Machine-learning estimates, not calculations

| Formula | System | Theory | Result |
|---|---|---|---|
| polar orthorhombic HfO2 | first-neighbour pair formed by the W-on-Hf substitution and Ta substituting for Hf | ML-predicted HSE06 | neutral-state association energy 0.24 eV |
| α-Al2O3 | Si substituting for O adjacent to the Ca-on-Al substitution | surrogate HSE06 | complex binding energy with E_F at the valence band's top 2.75 eV |
| α-GaN | P on Ga's site next to interstitial Be | ML-predicted HSE06 | binding energy of the complex formed via P_Ga(0) + Be_i(+2) → P_Ga–Be_i(+2) 1.14 eV |